# Estimates from a network trained on simulations for real and hypothetical materials

[ML-r2SCAN with hybrid band edges] a-GaLaO₃/1L MoS₂ (remark: a learned potential made the glass; this method failed a lab check): ΔEc (insulator minus the semiconductor) = 2.75 eV
[ML-r2SCAN] La2Ti3O9 in P21/m, (001) surface: ionisation energy = 6.43 eV
[an ML model of a dielectric-dependent hybrid with spin–orbit coupling] β-Ga₂O₃/β-Al₁.₂₅In₀.₅Ga₀.₂₅O₃ heterostructure on a (2̄01) β-Al₀.₇₅Ga₁.₂₅O₃ substrate (remark: this method failed a lab check): CBO (second layer − the first layer) = 0.56 eV
[ML-r2SCAN+rVV10] NiSi₂(111)/1L WSSe (Se side down) junction: Wad (unrelaxed) = 0.36 J m-2